BaCuZn4 (R-3m) by ML-r2SCAN => cohesive energy 2.09 eV/atom